# Surrogate-model predictions for possibly hypothetical materials (not first-principles results)

When orthorhombic Cu₄Ag₃Rh₃Au₂ intermetallic (space group Pmma, no. 51) is calculated with ML-DFT-r2SCAN, the cohesive energy with SOC is 3.9 eV per atom.
We ran ML-r²SCAN+rVV10 on tetragonal sodium cadmium tin antimonide (Na₂Cd₂SnSb) (space group P4mm, no. 99) and found that its cohesive energy with SOC is 2.1 eV per atom.
We ran ML-DFT-r2SCAN on orthorhombic Ba₃Mg₄Ir₄ intermetallic (space group Immm, no. 71) and found that its cohesive energy with SOC is 3.7 eV per atom.
When tetragonal ordered Pt₂Ge₀.₅Si₀.₅ (space group P4/mmm, no. 123) is calculated with ML-DFT-r2SCAN, the cohesive energy with SOC is 5.4 eV per atom.